Rough figures, taken from calculations and perturbed at random.

For a system consisting of the magnesium-carbon pair (Mg_{Hf}–C_{O}) in monoclinic HfO₂ (P2₁/c, monoclinic), the approximate hybrid DFT (HSE06) transition level ε(+1/0) measured from the VBM is about 4.17 eV.
For the hydrogen-aluminum pair (Hᵢ–Al_{Zr}) in monoclinic ZrO₂ (remark: the host may rearrange around Al_Zr–H_i(+2)), the transition level ε(+2/+1) measured from the VBM at the approximate hybrid DFT (HSE06) level of theory is 0.57 eV.
Method: approximate PBE0; property: transition level ε(+1/0) measured from the VBM; structure: the nitrogen-aluminum pair (N_{O}–Al_{Si}) in quartz (SiO₂) (P3₂21, trigonal); value: about 2.70 eV.
Modelling F on O's site next to F on O's site in theta-Al2O3 (C2/m) with approximate PBE0, one finds that the transition level ε(+2/0) measured from the VBM is 7.02 eV.
With approximate hybrid DFT (HSE06), the transition level ε(+1/0) measured from the VBM for the sulfur-sulfur pair (S_{N}–S_{N}) in wurtzite AlN (P6₃mc, hexagonal) is 5.2 eV.
The approximate hybrid DFT (HSE06) data give the transition level ε(−1/−3) measured from the VBM for the vacancy-silicon pair (V_{O}–Si_{Sc}) in bixbyite Sc₂O₃ as about 5.00 eV.
This section concerns the vacancy-silicon pair (V_{O}–Si_{Zr}) in m-ZrO₂, whose transition level ε(+2/0) measured from the VBM in approximate PBE0 is about 4.30 eV.
Going by approximate hybrid DFT (HSE06), the transition level ε(−1/−2) measured from the VBM for the gallium-carbon pair (Ga_{Al}–C_{O}) in alpha-Al₂O₃ should be 5.23 eV.
For the vacancy-hafnium pair (V_{Y}–Hf_{Y}) in cubic Y₂O₃ (remark: the host may rearrange around Hf_Y–v_Y(+2); the host may rearrange around Hf_Y–v_Y(+1)), the transition level ε(+2/+1) measured from the VBM at the approximate PBE0 level of theory is 0.5 eV.
For reference, the approximate hybrid DFT (HSE06) transition level ε(+1/0) measured from the VBM for the vacancy-carbon pair (V_{N}–C_{B}) in h-BN (P6₃/mmc, hexagonal) (remark: C_B–v_N can rearrange into a lower defect) is about 2.43 eV.
In approximate PBE0, the transition level ε(0/−2) measured from the VBM associated with the oxygen-oxygen pair (Oᵢ–Oᵢ) in InGaZnO₄ (P2/m, monoclinic, an ordered alloy) is 3.04 eV.
For interstitial O next to interstitial O in β-Ga2O3 (C2/m), approximate DFT (r2SCAN) gives the transition level ε(0/−2) measured from the VBM as about 1.79 eV.
Method: approximate hybrid DFT (HSE06); property: transition level ε(0/−2) measured from the VBM; structure: the titanium-strontium pair (Ti_{Hf}–Sr_{Hf}) in ferroelectric orthorhombic HfO₂ (remark: the host may rearrange around Sr_Hf–Ti_Hf(0)); value: about 1.4 eV.
The predicted transition level ε(+1/0) measured from the VBM for the silicon-iron pair (Si_{Ga}–Fe_{Ga}) in wurtzite GaN (P6₃mc, hexagonal), using approximate hybrid DFT (HSE06), is about 2.17 eV.
